Estimated by a model fitted to DFT

compound & method & remark & work of separation [J/m²] \\
\hline
ZrTe(10-10) grown on hexagonal Co(0001) & ML-estimated r2SCAN+rVV10 & - & 1.45 \\
NbRuSb(110) grown on cubic CdS(110) & ML-estimated r2SCAN+rVV10 & - & 1.82 \\
SrMoO4(001) grown on Rb2PtC2(10-10) & ML-estimated r2SCAN+rVV10 & - & 0.37 \\
Nb3Sn(110) grown on In2S3(001) & ML-estimated r2SCAN+rVV10 & this method failed a lab check: work of separation & 3.06 \\
P63/mmc Re(10-10) on I4/mmm In(110) & ML-estimated r2SCAN+rVV10 & - & 2.8 \\
cubic NbN(100) grown on Ni2In3(0001) & ML-estimated r2SCAN+rVV10 & - & 1.41 \\
CrB(021) grown on NbAs2(001) & ML-estimated r2SCAN+rVV10 & - & 4.33 \\
NdPt2(100) grown on BaMoO3(100) & ML-estimated r2SCAN+rVV10 & - & 3.12 \\
P63/m Nb3Te4(10-10) on Cmcm Pd3S(001) & ML-estimated r2SCAN+rVV10 & - & 1.92 \\
CsH(100) grown on BaO(100) & ML-estimated r2SCAN+rVV10 & - & 0.24 \\
Li2AgSb(110) grown on KO(010) & ML-estimated r2SCAN+rVV10 & - & 0.6 \\
LaCu2(0001) grown on hexagonal CdSe(0001)A & ML-estimated r2SCAN+rVV10 & this method failed a lab check: work of separation & 1.64 \\
BaZrO3(100) grown on ZnIn2Se4(100) & ML-estimated r2SCAN+rVV10 & - & 0.31 \\
R-3m RbLuO2(0001) on Cmcm BaZnOS(110) & ML-estimated r2SCAN+rVV10 & - & 0.6 \\
InS(100) grown on KO(110) & ML-estimated r2SCAN+rVV10 & - & 0.57 \\
Pm-3n V3Ge(110) on P63/mmc Lu(10-10) & ML-estimated r2SCAN+rVV10 & - & 3.62 \\
PtTe2(0001) grown on Ta5Ge3(110) & ML-estimated r2SCAN+rVV10 & - & 1.91 \\
W5Si3(110) grown on RuSi(110) & ML-estimated r2SCAN+rVV10 & this method failed a lab check: work of separation & 4.95 \\
TaN-ended TaN(0001) (ε-TaN structure)–Ce(111) interface & ML-estimated r2SCAN+rVV10 & this method has passed no lab check, and failed one on pairs that react & 3.71 \\
CuSe2(101) grown on ZrN(100) & ML-estimated r2SCAN+rVV10 & - & 1.95 \\
Nb3Te(100) grown on Ca2PI(0001) & ML-estimated r2SCAN+rVV10 & this method failed a lab check: work of separation & 0.42 \\
Pnma Co2Si(101) on Pmmn TaNi3(100) & ML-estimated r2SCAN+rVV10 & - & 4.91 \\
Cu3NbSe4(110) grown on orthorhombic CsPbBr3(010) & ML-estimated r2SCAN+rVV10 & - & 0.6 \\
Pm-3m TiRe(100) on Pm-3m Ca3PN(100) & ML-estimated r2SCAN+rVV10 & this method failed a lab check: work of separation & 2.39 \\